Estimated by a model fitted to DFT

* WSe2 (P6_3/mmc, #194), H_i diffusion, bulk 2H, 1- charge state: surrogate DFT-r2SCAN migration barrier 0.69 eV
* Si2N2O (Cmc2_1, #36), Mo_i diffusion, orthorhombic, 1+ charge state: surrogate DFT-r2SCAN migration barrier 0.49 eV
* InP, P-vacancy-assisted migration of P-site C, neutral charge state: estimated DFT-r2SCAN migration barrier 2.23 eV
* SiC (F-43m), In migration by the vacancy mechanism, 3C, on Si's site, paired with a vacancy of Si, charge 0: ML-DFT-HSE06 migration barrier 6 eV
* BeO (P6_3mc, #186), Cu_i diffusion, wurtzite, 2+ charge state: ML-estimated DFT-HSE06 migration barrier 1.15 eV
* ZrO2 (P4_2/nmc, #137), Zn_i diffusion, tetragonal, neutral charge state: ML-estimated DFT-r2SCAN migration barrier 1.31 eV
* Sc2O3 (Ia-3, #206), O-vacancy-assisted migration of O-site C, bixbyite, 2- charge state: ML-predicted DFT-HSE06 migration barrier 3.53 eV
* Ir (Fm-3m), Nb migration by the vacancy mechanism, fcc, on Ir's site, paired with a vacancy of Ir: ML-estimated DFT-r2SCAN migration barrier 2.44 eV